# Values estimated by a neural network for possibly hypothetical materials (not simulated directly)

Compound; Functional; Remark; Result
niobium tantalum titanium gallium oxide glass (Nb0.58Ta0.16Ti0.14Ga0.12O2.31); ML-r2SCAN+rVV10; a learned potential made the glass; mass density (ρ) 4.80 g/cm^3
interface of yttrium scandate with silver niobate, pseudomorphic on LaSc0.5Lu0.5O3(001); an ML model of a dielectric-dependent hybrid + spin-orbit coupling; this method failed a lab check; conduction band offset of AgNbO3 with respect to YScO3 -3.24 eV